Estimates for ideal, clean interfaces

Formula  Method  Work of separation [J/m²]
P63/mmc Be(0001) on P-31c Ti3O(0001)  ML-r²SCAN+rVV10  4.2
LaFeO3 (100) on a Ga2Se3 (010) substrate  ML-r²SCAN+rVV10  1.19